Neural-network predictions for materials that may not exist (not calculations):

compound	symmetry	functional	remark	result
MnCoAsO	P4/nmm	ML-HSE	-	predicted Eg 0.00 eV
Ba0.5Ca0.5HfO3/Ba0.5Ca0.5TiO3 on Sr0.5Ca0.5ZrO3(001)	-	an ML model of a dielectric-dependent hybrid + SOC	this method failed a lab check	valence band offset ΔEv (positive if lower in Ba0.5Ca0.5TiO3) -0.80 eV
amorphous SiO2/HfO2 gate stack with 75% Lu–25% Te oxide dipole layer	-	ML-r²SCAN	a learned potential made the glass; this method failed a lab check; the HfO2 is largely crystalline	ΔVT -0.321 V
Sr7Ca3Al6Ge	Cmcm	ML-r²SCAN	-	bare plasma frequency ωpl 1.57 eV
intermetallic CaIr3Hf2 (20-21) surface	P6/mmm	ML-RPBE	-	RPBE adsorption energy of N -1.24 eV
Ge (111) with a RhSn2 overlayer	-	ML-r²SCAN	-	interfacial energy per unit area (γ_int) 0.64 J/m²
P-3m1 Pr2O2S(0001) on P63/mmc MnTe(10-12)	-	ML-r2SCAN+rVV10 with HSE06 band edges	4f levels left out	valence band offset ΔEv (positive if lower in MnTe) -2.15 eV
Mg2Ti(CN2)N2	P2/c	ML-r2SCAN+rVV10	-	conduction-band effective mass 1.08 m_e
glassy SiZnPbOx (Si:Zn:Pb = 66:19:15)	-	ML-r²SCAN	a learned potential made the glass	static relative permittivity εr 6.87
MnGe2Br6	R-3m	ML-r2SCAN+rVV10	-	predicted Eg 2.46 eV
MgFeO(PO4)	P-1	ML-HSE06, on the structure from r2SCAN+U	-	ion-clamped dielectric constant 3.43
glassy SiTiMgOx (Si:Ti:Mg = 86:10:4)	-	an ML model of a learned potential	-	density ρ 2.23 g/cc